Machine-learning estimates (not calculations).

- Ti₈H₇NO₃ (space group Pc): ML-r2SCAN+rVV10 crystallographic density Dx 4.6 g/cc
- Sc₂MoCo₉ (space group P4/mmm): ML-DFT-r2SCAN crystallographic density Dx 7.9 g/cc
- CsKSnSeS2 (space group P-1): ML-r2SCAN+rVV10 crystallographic density Dx 3.5 g/cc
- CsLaGe (space group Pnma): ML-DFT-r2SCAN crystallographic density Dx 4.8 g/cc